The following values are all machine-learning estimates of the named functional's results, rather than calculations or measurements. Some random noise has been added.

Modelling interstitial Mn where ZrVSi meets Si(001) (remark: an idealized interface) with estimated r2SCAN, one finds that the solute segregation energy (energy with the dopant at its preferred interface site less that with it in the semiconductor) is about -2.40 eV.
Within estimated HSE06, the neutral complex binding energy for Al at an interstitial site directly beside Ta on the Si sublattice in SiGe comes to about 1.36 eV.
The estimated r2SCAN result for the interface segregation energy (lowest-energy interface site minus semiconductor bulk site) of N on a host lattice site at an interface site in the Y2Au/SiGe(110) stack (remark: an idealized interface) is -4.3 eV.
At the estimated r2SCAN level, the bulk-to-interface segregation energy for substitutional P on the Ge site placed at the TiCu2Al-on-Ge(111) interface (remark: an idealized interface) is -1.4 eV.
The estimated HSE06 prediction for the neutral binding energy (referenced to the two isolated neutral defects, positive if pairing is favoured) of the Au_In substitutional defect and Mg on the Zn sublattice on neighbouring sites in InGaZnO4 is 0.7 eV.
Density functional theory with estimated HSE06 puts the binding energy for a complex of Li occupying one Ge site and one N atom in an interstitial position at nearest-neighbour separation in germanium (remark: all defects neutral) at 1.8 eV.
What does estimated HSE06 give for the defect-pair binding energy (all species neutral, positive for attraction) of substitutional Bi on the Mo site and an extra Hf atom on the monolayer side by side in monolayer MoS2? 5.6 eV.
